Surrogate-model predictions

Formula, Method, Remark, Work of separation [J/m²]
Y₂C₃(110)/SrRuO₃(100) stack, ML-predicted r²SCAN+rVV10, -, 3.26
Pb(001) on top of B-terminated YB₂(0001), ML-predicted r²SCAN+rVV10, "this method has passed no lab check, and failed one on pairs that react", 2.2
Pt₂Ge₃(100)/HoRh(110) stack, ML-predicted r²SCAN+rVV10, -, 3.06
MnAs(10-10)/Cs₂O(10-14) stack, ML-predicted r²SCAN+rVV10, this method failed a lab check: work of separation, 0.55
Pnma IrSi(101) on Fm-3m ThN(100), ML-predicted r²SCAN+rVV10, -, 2.63
CaTi₂O₄(001)/InTe(100) stack, ML-predicted r²SCAN+rVV10, -, 1.29
NiSi(001)/Sr₂NI(10-11) stack, ML-predicted r²SCAN+rVV10, this method failed a lab check: work of separation, 1.57
Cu(111)/SnO₂(110) stack, ML-predicted r²SCAN+rVV10, this method failed a lab check: work of separation, 1.71